Estimates, from a fitted model

Columns: ML-estimated melting point [kelvin]; ML-estimated ΔH_f [eV/atom]
SrNiGe3F16: 789, -2.79
KS₂ (potassium sulfide): 628, -0.80
Si₃Ru₅: 2024, -0.48
Sr₀.₈Cd₀.₂F₂ (strontium cadmium fluoride): 1524, -3.84
B3PO6: 615, -2.45
Dy₂MgO₄ (dysprosium magnesium oxide): 2332, -3.63
KYb2NbO6: 2197, -3.31
Hf₂Cu₅SiPd: 1569, -0.46
Mn-Ag-Bi compound MnAgBi: 858, 0.01
Nd₄Se₃I₆: 1289, -1.89
Nd-Re-Ga compound Nd₂₆Re₈Ga₉: 1220, -0.33
I₂O₇: 465, -0.14
TiSb2O7: 1584, -2.04
Ni-Bi compound Ni₁₃Bi: 1515, 0.00
Ag₃BiS₄ (silver bismuth sulfide): 868, -0.17
CaCd₃F₈ (calcium cadmium fluoride): 1323, -2.88